These notes report only estimates from a machine-learned model of what the named methods would give, not calculations or measurements. Some random noise has been added.

What does surrogate HSE06 give for the pair binding strength (energy by which the neutral pair lies below its separate neutral constituents) of substitutional Sb on the O site next to Pd on the Sn sublattice in SnO2 (P42/mnm)? 2.5 eV.
For zircon, ZrSiO4 containing As at a site normally held by Zr and H occupying one O site as nearest neighbours, the neutral-pair binding energy at the surrogate HSE06 level of theory is 4.2 eV.
Note on Sn(100) bonded to HfGeO4(001) (scheelite structure) with 2.1e14 atoms/cm² of F in between (remark: not checked against measurements): relaxed work of separation (impurity left on the energetically preferred surface) with surrogate r2SCAN is about 0.4 J/m2.
For reference, the surrogate r2SCAN+rVV10 impurity-modified work of separation for the In(101)/C-ended ζ-Fe2N-type W2C(110) interface after the addition of 0.56 ML of B (remark: this method has passed no lab check, and failed one on pairs that react) is about 1.3 J/m2.
For a single As atom replacing C and Ni at a site normally held by Si on neighbouring sites in SiC (P63mc), surrogate HSE06 gives the neutral-pair binding energy (positive when the pair is more stable than its separate neutral parts) as 4.0 eV.
We consider ZrO2-ended BaZrO3(001) (cubic perovskite structure) coated with Cu(001), with C at 3.4 atoms per nm² at the boundary (remark: this method failed a lab check: a work of adhesion's change between two substrates), for which the surrogate r2SCAN+rVV10 work of separation (relaxed separated slabs minus the joined interface, per unit area, with the impurity on its preferred side) is 1.11 J/m2.
Our surrogate HSE06 estimate of the binding energy (energy released when two neutral defects form a neutral pair) for an extra F atom between lattice sites as a nearest neighbour of a single As atom replacing O in orthorhombic Si2N2O is 2.1 eV.
Within the surrogate HSE06 approximation, the binding energy (energy released when two neutral defects form a neutral pair) for the Co-on-Mo substitution and the Zr adatom in adjacent positions in the monolayer MoSe2 lattice takes the value 3.80 eV.
We report the surrogate HSE06 defect-pair binding energy for the Ge-on-Zn substitution and P on the Zn sublattice on neighbouring sites in ZnTe (remark: all defects neutral) as 0.5 eV.
The surrogate HSE06 functional places the pair binding energy (neutral charge states, negative if unbound) for Ru substituting for Zn directly beside substitutional S on the O site in wurtzite ZnO at 0.5 eV.
This section concerns the interface between V(110) and X1 oxyorthosilicate-type La2SiO5(-101) containing N at an areal density of 8.3 nm^-2 (remark: this method failed a lab check: a work of adhesion's change between two substrates), whose work of separation (relaxed, with the impurity staying on whichever surface gives the lower energy) in surrogate r2SCAN+rVV10 is 1.43 J/m2.
Surrogate HSE06 | the 1NN complex of one Hf atom in place of a host Al atom with an extra Co atom between lattice sites in θ-Al2O3 (remark: all defects neutral) | binding energy | 1.0 eV
If surrogate r2SCAN+rVV10 is used for Fe2P-type Pd2Si(11-21) coated with Sb(0001), with C at a dose of 2.8e14 cm^-2 at the boundary (remark: this method has passed no lab check, and failed one on pairs that react), the resulting relaxed work of separation (impurity left on the energetically preferred surface) is about 1.1 J/m2.
